Estimated by a model fitted to DFT

We ran ML-r2SCAN+rVV10 on CoSn2 (101) (I4/mcm) on top of Ti2GaN (0001) (P63/mmc) and found that its ideal work of separation is 3.67 J m⁻².